# Machine-learning estimates

## In6 Li4 Se11 (C2, monoclinic), N incorporated on the Se sublattice (N<sub>Se</sub>)
an ML model of the study of a defect (r2SCAN+rVV10, against HSE06's band edges) results
remark: further charges may be stable
defect's formation energy in mid-gap, under the growth that favours it: 2.77 eV